ML estimates for real and hypothetical materials.

Calculations on BL V₂PdSe₆ with ML-r²SCAN+rVV10 (remark: this method failed a lab check) yield an ideal work of separation of 0.378 J/m^2.
Calculations on BL CrInP₂Se₆ with ML-r²SCAN+rVV10 (remark: this method failed a lab check) yield an ideal work of separation of 0.260 J/m^2.
With ML-r²SCAN+rVV10, we obtain for BL SnBi₂Te₄ (remark: this method failed a lab check) an ideal work of separation of 0.310 J/m^2.
Calculations on BL CaPuI₆ with ML-r²SCAN+rVV10 (remark: this method failed a lab check) yield an ideal work of separation of 0.212 J/m^2.
With ML-r²SCAN+rVV10, we obtain for BL NbMoS₄ (remark: this method failed a lab check) an ideal work of separation of 0.379 J/m^2.
With ML-r²SCAN+rVV10, we obtain for bilayer CrGeTe3 (remark: this method failed a lab check) an ideal work of separation of 0.286 J/m^2.
Calculations on BL Pb₅S₂I₆ with ML-r²SCAN+rVV10 (remark: this method failed a lab check) yield an ideal work of separation of 0.220 J/m^2.
With ML-r²SCAN+rVV10, we obtain for BL BiF(OH)₂ (remark: this method failed a lab check) an ideal work of separation of 0.715 J/m^2.
With ML-r²SCAN+rVV10, we obtain for BL LiSbO₂ (remark: this method failed a lab check) an ideal work of separation of 0.275 J/m^2.
With ML-r²SCAN+rVV10, we obtain for BL SnPHO₃ (remark: this method failed a lab check) an ideal work of separation of 0.320 J/m^2.
Calculations on BL Lu₂CCl₂ with ML-r²SCAN+rVV10 (remark: this method failed a lab check) yield an ideal work of separation of 0.236 J/m^2.
With ML-r²SCAN+rVV10, we obtain for BL CrP₂S₇ (remark: this method failed a lab check) an ideal work of separation of 0.222 J/m^2.
With ML-r²SCAN+rVV10, we obtain for 2L-Lu₂GeI₂ (SG 166) (remark: this method failed a lab check) an ideal work of separation of 0.239 J/m^2.
Calculations on BL TeO₂ with ML-r²SCAN+rVV10 (remark: this method failed a lab check) yield an ideal work of separation of 0.448 J/m^2.
With ML-r²SCAN+rVV10, we obtain for BL LaCuAs₂Se₆ (remark: this method failed a lab check) an ideal work of separation of 0.299 J/m^2.
Calculations on BL TaCo₂Te₂ with ML-r²SCAN+rVV10 (remark: this method failed a lab check) yield an ideal work of separation of 0.378 J/m^2.